Calculated results with some random noise added

bixbyite In2O3 (space group Ia-3), C on O's site next to Ge on In's site by approximate DFT-HSE06 (remark: at or just beyond a band edge in HSE06) => (+3/0) thermodynamic transition level above the valence band edge 2.48 eV
alpha-quartz SiO$_{2}$ (space group No. 154), S on the O site next to the Si vacancy by approximate DFT-HSE06 => (0/−2) thermodynamic transition level above the valence band edge 5.37 eV
zinc-blende AlAs (space group F-43m), C on As's site next to a vacancy of Al by approximate DFT-HSE06 (remark: C_As–v_Al can rearrange into a lower defect) => (−1/−2) thermodynamic transition level above the valence band edge 0.69 eV
c-Si, substitutional Te next to O in an interstitial position by approximate DFT-HSE06 => (+1/0) thermodynamic transition level above the valence band edge 0.92 eV
wurtzite GaN (space group P63mc), Mn on Ga's site next to interstitial F by approximate DFT-HSE06 (remark: Mn_Ga–F_i can rearrange into a lower defect) => (−1/−2) thermodynamic transition level above the valence band edge 3.04 eV
w-AlN, C on the N site next to Mg on the Al site by approximate DFT-HSE06 => (−1/−2) thermodynamic transition level above the valence band edge 3.43 eV
MgO (space group Fm-3m), Ga on Mg's site next to Li on Mg's site by approximate DFT-HSE06 => (0/−2) thermodynamic transition level above the valence band edge 6.31 eV
zinc-blende CdTe (space group No. 216), As on the Te site next to As on the Te site by approximate DFT-HSE06 (remark: a lower state of As_Te–As_Te(-1) may be missing) => (−1/−2) thermodynamic transition level above the valence band edge 0.67 eV
HfO$_{2}$ (space group No. 29), Al on the Hf site next to Ta on the Hf site by approximate DFT-HSE06 (remark: some electrons of Al_Hf–Ta_Hf(-5) may be the host's own; Al_Hf–Ta_Hf(-5) may not be converged; some electrons of Al_Hf–Ta_Hf(-6) may be the host's own; Al_Hf–Ta_Hf(-6) may not be converged) => (−5/−6) thermodynamic transition level above the valence band edge 5.69 eV
2H-WSe$_{2}$, Ti on the W site by approximate DFT-HSE06 => (0/−1) thermodynamic transition level above the valence band edge 0.31 eV
InGaZnO$_{4}$ (space group No. 10), N on the O site next to F in an interstitial position, ordered arrangement of the alloy atoms by approximate DFT-HSE06 (remark: N_O–F_i can rearrange into a lower defect) => (−1/−2) thermodynamic transition level above the valence band edge 2.98 eV
zircon-type HfSiO$_{4}$, La on the Hf site next to P on the Si site by approximate DFT-HSE06 => (0/−2) thermodynamic transition level above the valence band edge 6.48 eV
α-Al$_{2}$O$_{3}$ (space group No. 167), Al vacancy next to the O vacancy by approximate DFT-HSE06 => (0/−1) thermodynamic transition level above the valence band edge 1.58 eV
β-Ga$_{2}$O$_{3}$ (space group No. 12), F on the O site next to Sn on the Ga site by approximate DFT-HSE06 => (+2/0) thermodynamic transition level above the valence band edge 3.69 eV
monoclinic ZrO$_{2}$, Ti on the Zr site next to the O vacancy by approximate DFT-HSE06 => (0/−1) thermodynamic transition level above the valence band edge 4.5 eV
HfZrO4 (space group Pc), W on Hf's site next to a vacancy of O, an ordered alloy by approximate DFT-HSE06 => (+2/+1) thermodynamic transition level above the valence band edge 3.14 eV
A-La$_{2}$O$_{3}$, Al on the La site next to Zr on the La site by approximate DFT-HSE06 => (+1/−1) thermodynamic transition level above the valence band edge 4.47 eV
quartz-type GeO$_{2}$, Y on the Ge site by approximate DFT-HSE06 (remark: Y_Ge can rearrange into a lower defect; the host may rearrange around Y_Ge(+1); the host may rearrange around Y_Ge(+2); a lower state of Y_Ge(+2) may be missing) => (+2/+1) thermodynamic transition level above the valence band edge 0.28 eV
4H-SiC, Ti on the Si site next to the C vacancy by approximate DFT-HSE06 => (−1/−2) thermodynamic transition level above the valence band edge 2.82 eV
C (space group No. 227), substitutional Al next to the vacancy by approximate DFT-HSE06 => (0/−1) thermodynamic transition level above the valence band edge 1.28 eV
cubic Sc$_{2}$O$_{3}$, Mg on the Sc site next to N on the O site by approximate DFT-HSE06 => (0/−1) thermodynamic transition level above the valence band edge 1.89 eV
CuAu-I ordered In$_{0.5}$Ga$_{0.5}$As, As vacancy next to the Ga vacancy, ordered arrangement of the alloy atoms by approximate DFT-HSE06 (remark: at or just beyond a band edge in HSE06) => (+1/0) thermodynamic transition level above the valence band edge 0.29 eV
zinc-blende GaAs, Zn on the Ga site next to Zn on the Ga site by approximate DFT-HSE06 => (−1/−2) thermodynamic transition level above the valence band edge 0.5 eV
bixbyite Y$_{2}$O$_{3}$, Hf on the Y site next to Hf on the Y site by approximate DFT-HSE06 (remark: at or just beyond a band edge in HSE06) => (−1/−2) thermodynamic transition level above the valence band edge 5.24 eV